Machine-learning estimates, not calculations

surrogate HSE predicts that Ba on Si's site next to N on O's site in Si2N2O in Cmc21 (remark: shallow levels aren't counted) has a (+2/+1) double donor level above the valence band of 1.03 eV. ML-estimated HSE gives N on As's site next to interstitial B in cubic BAs in F-43m a complex binding energy (neutral defects, positive if bound) of 2.25 eV.